Estimated by a model fitted to DFT

crystal & method & W$_{sep}$ [J/m^2] \\
\hline
hexagonal C(0001) on an AuZn(110) substrate & estimated r2SCAN+rVV10 & 0.43 \\